Output of a DFT surrogate for known or invented materials

With ML-r2SCAN meta-GGA, we obtain for non-crystalline 87.6TiO2-12.4Al2O3 (mol%) (remark: a learned potential made the glass) a static dielectric constant ε0 of 24.8.
With ML-r2SCAN meta-GGA, we obtain for non-crystalline 53.7La2O3-31.5Ta2O5-9.3TeO2-5.6ZrO2 (mol%) (remark: a learned potential made the glass) a static dielectric constant ε0 of 22.2.